Estimates, from a fitted model

Columns: ML-estimated formation enthalpy [eV per atom]; ML-estimated thermal conductivity λ [W/(cm K)]
Ni2Cl5: -0.9 0.0264
Te4Pb3: -0.27 0.0191
SiSb3: 0.01 0.129
SeTeO5: -0.9 0.0332
Mn2O (I4_1/amd): -1.2 0.102
TeMoSe6: -0.22 0.0108
MnCo: -0.15 0.56
Zr2As: -1.1 0.109
AgSe2: -0.08 0.059
SbCrO3 (C2/c): -1.9 0.0325
Rh2Ni: 0.02 0.85
WTi4 (I4/m): -0.02 0.131
PtCo2Ga: -0.32 0.442
BS0.04N0.96: -1.3 1.18
Al4TiO8 (C2/m): -3.4 0.059
Zn5B2F16: -2.8 0.0223
Lu4Pr3: -0.09 0.103
GdCa2Cl7: -2.7 0.0122
Pt2Fe: -0.22 0.56
AuPd3Nd: -0.65 0.351
ScI3: -1.4 0.0124
KSi4H4BrN2O3: -1.5 0.0206
TeLi8O8 (C2/c): -2.0 0.0342
CMn2: -0.11 0.138
Mo2Hg2O7: -1.5 0.0182
Mg2Ge3O8: -2.4 0.061
RhAl4: -0.54 0.184
LiCsO: -1.6 0.0139
In6Si2O13: -2.2 0.052
BiCsO2: -1.4 0.0110
KCr5Se2S12: -0.73 0.0222
TaBaN2: -1.3 0.097